Machine-learning estimates, not calculations

crystal & space group & case & method & binding energy for E_F pinned at mid-gap [eV] \\
\hline
monoclinic ZrO2 & P21/c & extra Li atom between lattice sites adjacent to one La atom in place of a host Zr atom & estimated HSE06 & 0.34 \\